A fitted model's guesses

compound & symmetry & theory & intensity of the strongest infrared line [km/mol] \\
\hline
trigonal ZnCdBi4O8 & P-3, #147 & ML-r2SCAN & 2884 \\